Approximate values from a learned model for known or invented materials

With ML-hybrid DFT (HSE06), we obtain for MgZnS2 in R3m, rhombohedral a density of 3.01 g/cm³.
Calculations on Pd8N2Zn in C2/m, monoclinic with ML-DFT (r2SCAN) yield a highest plasma frequency of 3.49 eV.